These calculated values have been blurred a little, so none is exact

α-quartz SiO2 [P3221], As on Si's site next to C on O's site / approximate HSE06 (remark: As_Si–C_O can rearrange into a lower defect) / energy gain upon As_Si(0) + C_O(0) → As_Si–C_O(0): 3.33 eV
monoclinic ZrO2, nearest-neighbor pair of F in place of one O atom and substitutional Cl on the O sublattice / approximate HSE06 / charge transition level (+2/+1) below the conduction band minimum: 1.26 eV
α-Al2O3, one C atom in place of a host O atom paired with the C-on-O substitution at nearest-neighbour distance / approximate HSE06 (remark: a level of C_O–C_O may be missing) / binding energy associated with C_O(-1) + C_O(0) → C_O–C_O(-1): 2.79 eV
zinc-blende GaAs, As occupying one Ga site paired with the Be-on-Ga substitution at nearest-neighbour distance / approximate HSE06 / ε(+1/0) above the valence band maximum: 0.42 eV
4H-SiC, S-on-C substitution with C substituting for Si as its nearest neighbour / approximate HSE06 (remark: C_Si–S_C can rearrange into a lower defect) / pair binding energy for a Fermi level at mid-gap: 0.86 eV
quartz-type GeO2, single Y atom replacing Ge with N on the O sublattice as its nearest neighbour / approximate HSE06 (remark: N_O–Y_Ge can rearrange into a lower defect; the host may rearrange around N_O–Y_Ge(+1); Y_Ge can rearrange into a lower defect) / complex binding energy for total charge +1: 3.62 eV
SiGe [F-43m], diffusing Ta interstitials in charge state +1, ordered zinc-blende, unpaired electrons: 2 / approximate r2SCAN / energy barrier for diffusion (excluding formation) (in all three dimensions): 2.12 eV
monoclinic HfO2, Ca_Hf-Zr_Hf pair / approximate HSE06 (remark: the host may rearrange around Ca_Hf–Zr_Hf(0); the host may rearrange around Ca_Hf(0)) / binding energy with pair and constituents neutral: 0.08 eV
wurtzite GaN, F_N-Zn_Ga complex / approximate HSE06 / binding energy, neutral complex from neutral partners: 3.63 eV
germanium, complex of a H atom at an interstitial site and a H interstitial / approximate HSE06 / binding energy for E_F pinned at the conduction band's bottom: 1.63 eV
2H-WSe2 [P63/mmc], H_i-H_i pair / approximate HSE06 / binding energy of the neutral pair: 1.57 eV
wurtzite ZnO, F atom occupying an O site beside a Cu atom occupying a Zn site / approximate HSE06 / binding energy for all-neutral constituents: 1.3 eV
h-BN [P63/mmc], nearest-neighbor pair of substitutional C on the N sublattice and B replacing a N atom / approximate HSE06 / charge-conserving binding energy for B_N(0) + C_N(-1) → B_N–C_N(-1): 0.06 eV
zinc-blende GaP, S_P-Te_P complex / approximate HSE06 / binding energy (positive if they attract) (Fermi level at the valence band's top): -0.3 eV
hcp Ru [P6_3/mmc], vanadium–vacancy pair moving on the Ru sublattice / approximate r2SCAN meta-GGA / ΔE_m for 3D migration: 2.46 eV
In2O3, +6 state of interstitial W, bixbyite / approximate HSE06 (remark: r2SCAN's barrier changed by -1.14 eV from the smaller supercell to the larger, so it may not be converged in the cell's size; In r2SCAN a form with the displaced host atom further from the guest, or the host further rearranged, lies up to 1.2 eV below the lowest compact form) / energy barrier for diffusion (excluding formation) (in all three dimensions): 1.67 eV
hafnon, HfSiO4, nearest-neighbor pair of phosphorus at a silicon site and boron on the silicon site / approximate HSE06 / binding energy, neutral complex from neutral partners: 6.17 eV
diamond, single Be atom replacing C with the V_C defect as its nearest neighbour / approximate HSE06 / energy lowering upon pairing, Be_C(0) + v_C(0) → Be_C–v_C(0): 4.92 eV
silicon, interstitial H atom adjacent to Te occupying one Si site / approximate HSE06 / binding energy (positive if they attract) (Te_Si(+2) + H_i(-1) → Te_Si–H_i(+1)): 2.01 eV
rhombohedral LaAlO3 [R-3c], vacancy on the La site beside Ca replacing a La atom / approximate HSE06 (remark: the host may rearrange around Ca_La–v_La(0)) / binding energy, neutral complex from neutral partners: 1.61 eV
crystalline InGaZnO4, with Ga and Zn ordered in rows, Hf on In's site next to a vacancy of In / approximate HSE06 (remark: Hf_In–v_In can rearrange into a lower defect) / transition level above valence band (-1/-2): 1.51 eV
CaF2, -2 state of S in interstitial configuration, fluorite-type / approximate r2SCAN (remark: r2SCAN's barrier changed by -0.87 eV from the smaller supercell to the larger, so it may not be converged in the cell's size; In r2SCAN a form with the displaced host atom further from the guest, or the host further rearranged, lies up to 0.8 eV below the lowest compact form; The lowest form's or the saddle's largest moves, in the smaller cell and then in HSE06, add up to over 0.8 Å, so HSE06's value is less sure) / hopping barrier for long-range diffusion (within the (1 1 1) plane): 0.11 eV
TiO2 [P42/mnm], diffusing Pd interstitials, q = +2, rutile / approximate r2SCAN / rate-limiting migration barrier (along [0 0 1]): 0.49 eV
In0.5Ga0.5As, with In and Ga in alternate (001) planes (the real alloy is mostly random), vacancy on the In sublattice as a nearest neighbour of substitutional Te on the As site / approximate HSE06 (remark: v_In can rearrange into a lower defect) / binding energy (positive if they attract) (Fermi level at the conduction band's bottom): 1.19 eV